Task: estimate the ML-r2SCAN result for AgScSe2 [P212121, no. 19].
Answer: ε_∞ (r2SCAN) 9.7

Q: What does ML-HSE06 give for non-crystalline Al2O3-P2O5-SiO2 (31.9 mol% SiO2 and 21.8 mol% P2O5, balance Al2O3) (remark: a learned potential made the glass)?
A: The predicted E_gap (incl. tail states) is 5.75 eV.